| compound | theory | interfacial energy per unit area (γ_int) [J/m^2] |
|---|---|---|
| Cu2As/ZnO(10-10) metal-semiconductor junction | ML-DFT (r2SCAN) | 0.89 |
| α-FeSi2/AlAs(110) metal-semiconductor junction | ML-DFT (r2SCAN) | 1.89 |
| RuZn3 on CdZnTe2(001) | ML-DFT (r2SCAN) | 0.84 |
| TiAl2/β-Ga2O3(010) metal-semiconductor junction | ML-DFT (r2SCAN) | -0.90 |